Q: What does ML-HSE06 + SOC give for ZnS0.125Se0.875/In0.25Al0.5Ga0.25As0.0625P0.9375 grown on GaAs(001) (remark: this method failed a lab check)?
A: The Ev(ZnS0.125Se0.875) - Ev(In0.25Al0.5Ga0.25As0.0625P0.9375) is -0.32 eV.

Q: What does ML-HSE06 + SOC give for Mg0.1875Zn0.8125O/AlN grown on Al0.625Ga0.375N(0001) (remark: this method failed a lab check)?
A: The Ev(Mg0.1875Zn0.8125O) - Ev(AlN) is 0.65 eV.

Task: estimate the ML-HSE06 + SOC result for In0.3125Al0.6875Sb/In0.4375Al0.3125Ga0.25As0.0625Sb0.9375 on InP0.1875Sb0.8125(001) (remark: this method failed a lab check).
Answer: Ev(In0.3125Al0.6875Sb) - Ev(In0.4375Al0.3125Ga0.25As0.0625Sb0.9375) -0.14 eV

Task: estimate the ML-HSE06 + SOC result for In0.3125Al0.6875N/In0.125Al0.5Ga0.375N grown on Al0.6875Ga0.3125N(0001) (remark: this method failed a lab check).
Answer: Ev(In0.3125Al0.6875N) - Ev(In0.125Al0.5Ga0.375N) 0.18 eV

Task: estimate the ML-HSE06 + SOC result for CdS/Cd0.4375Mg0.5625S0.375Se0.625 grown on InP(001) (remark: this method failed a lab check).
Answer: Ev(CdS) - Ev(Cd0.4375Mg0.5625S0.375Se0.625) -0.01 eV

Task: estimate the ML-HSE06 + SOC result for In0.375Ga0.625P0.375Sb0.625/In0.875Al0.125P grown on InP(110) (remark: this method failed a lab check).
Answer: Ev(In0.375Ga0.625P0.375Sb0.625) - Ev(In0.875Al0.125P) 1.02 eV

Task: estimate the ML-HSE06 + SOC result for Zn0.1875Cd0.8125Se/GaAs0.5625Sb0.4375 grown on In0.75Al0.25As(001) (remark: this method failed a lab check).
Answer: Ev(Zn0.1875Cd0.8125Se) - Ev(GaAs0.5625Sb0.4375) -1.22 eV

Q: What does ML-HSE06 + SOC give for GaAs0.3125Sb0.6875/Al0.75Ga0.25As on InP(001) (remark: this method failed a lab check)?
A: The Ev(GaAs0.3125Sb0.6875) - Ev(Al0.75Ga0.25As) is 0.87 eV.

Q: What does ML-HSE06 + SOC give for MgTe/ZnSe0.5Te0.5 on InP(001) (remark: this method failed a lab check)?
A: The Ev(MgTe) - Ev(ZnSe0.5Te0.5) is -0.15 eV.

Task: estimate the ML-HSE06 + SOC result for In0.0625Al0.875Ga0.0625As/Al0.625Ga0.375P0.75Sb0.25 grown on InP(001) (remark: this method failed a lab check).
Answer: Ev(In0.0625Al0.875Ga0.0625As) - Ev(Al0.625Ga0.375P0.75Sb0.25) -0.30 eV

Q: What does ML-HSE06 + SOC give for Al0.0625Ga0.9375As0.1875Sb0.8125/Al0.125Ga0.875As0.3125Sb0.6875 on GaSb(001) (remark: this method failed a lab check)?
A: The Ev(Al0.0625Ga0.9375As0.1875Sb0.8125) - Ev(Al0.125Ga0.875As0.3125Sb0.6875) is 0.05 eV.

Task: estimate the ML-HSE06 + SOC result for InP/In0.9375Ga0.0625As0.5625P0.4375 on InP(001) (remark: this method failed a lab check).
Answer: Ev(InP) - Ev(In0.9375Ga0.0625As0.5625P0.4375) -0.34 eV

Task: estimate the ML-HSE06 + SOC result for Al0.75Ga0.25N/In0.125Al0.3125Ga0.5625N grown on ZnO(10−10) (remark: this method failed a lab check).
Answer: Ev(Al0.75Ga0.25N) - Ev(In0.125Al0.3125Ga0.5625N) -0.29 eV

Task: estimate the ML-HSE06 + SOC result for In0.125Ga0.875As0.5625P0.4375/In0.8125Al0.1875As grown on In0.875Al0.125As(110) (remark: this method failed a lab check).
Answer: Ev(In0.125Ga0.875As0.5625P0.4375) - Ev(In0.8125Al0.1875As) 0.22 eV

Q: What does ML-HSE06 + SOC give for Ge/Al0.25Ga0.75As grown on Ge(001) (remark: this method failed a lab check)?
A: The Ev(Ge) - Ev(Al0.25Ga0.75As) is 0.70 eV.

Task: estimate the ML-HSE06 + SOC result for In0.0625Ga0.9375As/In0.25Al0.75As grown on GaAs(001) (remark: this method failed a lab check).
Answer: Ev(In0.0625Ga0.9375As) - Ev(In0.25Al0.75As) 0.35 eV